Formula; Symmetry; Method; Unscreened Drude plasma frequency ħω_p [eV]
GaSn2; I4/mcm; ML-r²SCAN; 8.92
hexagonal Y7Hf2Te2; #187; ML-r²SCAN; 1.68
LaCoSn; C2/m; ML-r²SCAN; 2.17
tetragonal Ti3Ir2Zn; #123; ML-r²SCAN; 4.52
orthorhombic ZrZn11Ge; #69; ML-r²SCAN; 4.98
cubic YMgPd2Al2; #229; ML-r²SCAN; 5.48
orthorhombic In2AsTe3; #71; ML-r²SCAN+rVV10; 4.77
monoclinic Sr2Ir2In3Zn; #8; ML-r²SCAN; 3.81
orthorhombic Zn3GeB3Pt4; #31; ML-r²SCAN; 3.92
tetragonal TaMo2Zn; #139; ML-r²SCAN; 4.50
hexagonal Ni6ZnP4; #187; ML-r²SCAN; 3.79
rhombohedral ScCo16Si15; #146; ML-r²SCAN; 1.66
trigonal Hf6N; #162; ML-r²SCAN; 2.59
Ca6Co3O2; I4/mmm; ML-r²SCAN; 1.68
YTi2Bi; Fm-3m; ML-r²SCAN; 2.33
ErMg2Cu9; P63/mmc; ML-r²SCAN; 4.87
tetragonal Sc4Ir3Sn; #123; ML-r²SCAN; 4.10
hexagonal ScTaC2; #194; ML-r²SCAN; 3.46
cubic ScRhPdZn; #216; ML-r²SCAN; 4.44
orthorhombic Al3Zn4Cu2Ni15; #55; ML-r²SCAN; 3.60
monoclinic CuRuAg3; #11; ML-r²SCAN; 4.73
hexagonal MgNiAl9; #194; ML-r²SCAN; 5.22
tetragonal La6BiP2Ru3O2; #81; ML-r²SCAN+rVV10; 1.96
monoclinic Ba3Mg7In4; #12; ML-r²SCAN; 2.77